# Values estimated by a neural network for materials that may not exist

We ran ML-DFT (r2SCAN) on Ca9Hf4AgPd2 in No. 123 and found that its average interband contribution to Im(ε) in the 800–2500 nm range is 37.
We ran ML-DFT (r2SCAN) on ScCu2Pd9 in P4/mmm and found that its Im ε_inter at ħω = 5 eV is 6.2.
We ran ML-hybrid DFT (HSE06) on the Mg_Ce defect in Cs2CeY2S6 in No. 12 (remark: further charges may be stable) and found that its (0/-) thermodynamic transition level below the conduction band edge is 1.6 eV.
When Na3LaMn4S12 in No. 6 is calculated with ML-r²SCAN+U, the plasma frequency along the direction where it is lowest is 0.7 eV.